Rough figures, taken from calculations and perturbed at random.

Checked the approximate r2SCAN (Ansatz, on VASP's structure) shift in the Schottky barrier for electrons for Al in place of Ge in the film of an a-Ti0.50(Si,Ge)0.50-on-Si0.5Ge0.5 contact (site 17 of wide sample 3, coordination 5 Ti + 1 Ge + 3 Si) and got 0.0 eV.
Within approximate r2SCAN (VASP, unrelaxed), the shift in the Schottky barrier for electrons for the Ga_Si defect with 2 Ti and 4 Si in its coordination shell at site 6 in plane 2 of the Si/a-Ti0.50Si0.50 junction (wide sample 3) comes to about 0.1 eV.
For the shift in the Schottky barrier for electrons for P in a void on the film side of the a-Ni0.50Si0.50/Si interface (sample 3, site 2, coordinated by 1 Ni and 6 Si), the approximate r2SCAN (VASP, relaxed, force limit: 0.045) value is about -0.21 eV.
Approximate HSE06+SOC | substitutional B on Si site 4 (3 Ti and 3 Si neighbors) in layer 1 of the a-Ti0.50Si0.50/Si interface (sample 13) | shift in the Schottky barrier for electrons | 0.28 eV
For P substituting for Si in atomic plane 2 of the interface between amorphous Ti0.50(Si,Ge)0.50 and Si0.5Ge0.5 (site 1, 4 Si nearest neighbours, sample 3), the approximate r2SCAN (Ansatz, on VASP's structure) shift in the Schottky barrier for electrons is about -0.13 eV.
Approximate r2SCAN (Ansatz, unrelaxed, k points: 4) puts the shift in the Schottky barrier for electrons for Ga substituting for Ge in plane 1 at the interface of amorphous Ti0.33(Si,Ge)0.67 on Si0.5Ge0.5 (site 3, with 1 Ti, 2 Ge and 1 Si neighbors, sample 2) at about 0.16 eV.
For the shift in the Schottky barrier for electrons for B for Si in plane 1 (site 3, with 4 Ti and 2 Si as neighbours) at a contact of amorphous Ti0.50Si0.50 on Si, sample 14, the approximate r2SCAN (VASP, unrelaxed, k points: 4) value is about 0.2 eV.
In this work, the shift in the Schottky barrier for electrons for S for Si in plane 1 (site 6, with 4 Ti and 3 Si as neighbours) at a contact of amorphous Ti0.50Si0.50 on Si, wide sample 1 at the approximate r2SCAN (VASP, unrelaxed) level is 0.05 eV.
Estimated shift in the Schottky barrier for electrons for P substituting for Si on the film side of the interface between Si and amorphous Ti0.33Si0.67 (sample 1, site 12, coordinated by 4 Ti and 4 Si) (approximate r2SCAN (VASP, relaxed)): 0.05 eV.
The approximate HSE06+SOC number for the shift in the Schottky barrier for electrons of substitutional Se on Si site 4 (1 Co and 4 Si neighbors) in layer 2 of the a-Co0.50Si0.50/Si interface (sample 2) is -0.7 eV.
Approximate r2SCAN (VASP, unrelaxed, k points: 4, spin orbit: False) predicts the shift in the Schottky barrier for electrons for Sn for Ge in the film (site 1, with 1 Ti and 4 Ge as neighbours) at a contact of amorphous Ti0.33(Si,Ge)0.67 on Si0.5Ge0.5, sample 2 to be about 0.1 eV.
